Machine-learning estimates, not calculations

formula	theory	remark	work of separation [J/m²]
P6/mmm LaCu2(10-11) on Fd-3m YRh2(100)	estimated r2SCAN+rVV10	-	3
PdSb₂ (100)/BaSnO₃ (100) junction	estimated r2SCAN+rVV10	this method failed a lab check: work of separation	0.9
P21/m TaS3(10-1) on Cmcm Nb2B3(010)	estimated r2SCAN+rVV10	-	2.5
CdAs₂O₆ (101̄1)/BAsO₄ (100) junction	estimated r2SCAN+rVV10	-	0.3
P42/mnm TiO2(100) on Fddd RuGa2(010)	estimated r2SCAN+rVV10	-	0.8
SrSnO₃ (001)/VFeSb (110) junction	estimated r2SCAN+rVV10	-	2.6
Ta (110)/Ba₂SnO₄ (001) junction	estimated r2SCAN+rVV10	this method failed a lab check: work of separation	1.2
KLaTe₂ (0001)/Be₂C (111) junction	estimated r2SCAN+rVV10	-	0.1
NiTe₂ (0001)/Ta₂Si (211) junction	estimated r2SCAN+rVV10	-	2
CuTe (001)/rhombohedral Al₂O₃ (0001) junction	estimated r2SCAN+rVV10	this method failed a lab check: work of separation	0.4
HfIr₃ (100)/Nb₅Se₄ (110) junction	estimated r2SCAN+rVV10	-	2.9
YPt₂ (111)/InI (001) junction	estimated r2SCAN+rVV10	this method failed a lab check: work of separation	1.6
hexagonal La (0001)/ZrN (100) junction	estimated r2SCAN+rVV10	-	2.1
Nb₃Ge (111)/RbLaS₂ (0001) junction	estimated r2SCAN+rVV10	this method failed a lab check: work of separation	0.3
HoTl (110)/cubic GaN (110) junction	estimated r2SCAN+rVV10	this method failed a lab check: work of separation	2.2
Sr(001) on MgF2(100) (rutile structure)	estimated r2SCAN+rVV10	this method failed a lab check: a work of adhesion's change between two substrates	0.4
Nb₂O₅ (110) with a Ni (111) overlayer	estimated r2SCAN+rVV10	this method failed a lab check: a work of adhesion's change between two substrates	1.3
Cu₃Au (110)/Cu₂CdGeTe₄ (001) junction	estimated r2SCAN+rVV10	this method failed a lab check: work of separation	1.4
Pd₄Se (100)/LaPt₂ (110) junction	estimated r2SCAN+rVV10	-	3.2
OsO₂ (110) with a Zr (0001) overlayer	estimated r2SCAN+rVV10	this method has passed no lab check, and failed one on pairs that react	5.5
Cmcm Gd3NbO7(010) on I-43d Sc4C3(100)	estimated r2SCAN+rVV10	-	2.3
ZrSiSe (001)/MoN (101̄0) junction	estimated r2SCAN+rVV10	-	0.7
SmRh (110)/trigonal GeO₂ (011̄1) junction	estimated r2SCAN+rVV10	this method failed a lab check: work of separation	3.1
SrCu₂O₂ (100)/Bi₂MoO₆ (120) junction	estimated r2SCAN+rVV10	-	1.3